formula & symmetry & method & hole mass [m_e] \\
\hline
Ba2TeSe & P4/mmm, No. 123 & ML-r2SCAN+rVV10 & 0.68 \\